Surrogate-model predictions

crystal & system & method & migration barrier [eV] \\
\hline
diamond-cubic Si & Ti_i migration, 2+ charge state & estimated DFT-r2SCAN & 1.48 \\